## Pd5ZnRe2(221) in Cmmm, #65
ML-r2SCAN results
surface energy: 1.73 J/m2